According to ML-r²SCAN, Ga2Ni2PdRu in P4/mmm has a free-carrier plasma frequency of 4.26 eV.
At the ML-r2SCAN+rVV10 level, TiPt3Sb5 in P1 shows a free-carrier plasma frequency of 2.19 eV.
At the ML-r²SCAN level, CaRhPtAl5 in Imm2 shows a free-carrier plasma frequency of 5.03 eV.
At the ML-r²SCAN level, Ba2AuIn2 in C2/m shows a free-carrier plasma frequency of 2.48 eV.
According to ML-r²SCAN, FePd14Pt in Amm2 has a free-carrier plasma frequency of 4.73 eV.
At the ML-r²SCAN level, ZnPdAu2 in P3 shows a free-carrier plasma frequency of 6.00 eV.
According to ML-r²SCAN, Sc2CuIn in Fm-3m has a free-carrier plasma frequency of 3.35 eV.
According to ML-r2SCAN+rVV10, La4RhMgTe2 in P2/m has a free-carrier plasma frequency of 2.34 eV.
At the ML-r²SCAN level, LiYCo2Al2 in Imm2 shows a free-carrier plasma frequency of 2.60 eV.
At the ML-r²SCAN level, V5CS5 in C2/m shows a free-carrier plasma frequency of 1.26 eV.
According to ML-r2SCAN+rVV10, La5Y3Sb8 in C2/m has a free-carrier plasma frequency of 1.24 eV.
According to ML-r²SCAN, Ir2Na3Pd in P4mm has a free-carrier plasma frequency of 4.45 eV.
According to ML-r²SCAN, Mg3PdAl3Sn2 in P-62m has a free-carrier plasma frequency of 4.62 eV.
At the ML-r²SCAN level, Sr10MgZn2Ag7 in P4/mmm shows a free-carrier plasma frequency of 4.38 eV.
At the ML-r²SCAN level, Y3Mg3CuGa2 in P-62m shows a free-carrier plasma frequency of 2.94 eV.
At the ML-r²SCAN level, Fe4Ru3Ga in R-3m shows a free-carrier plasma frequency of 3.55 eV.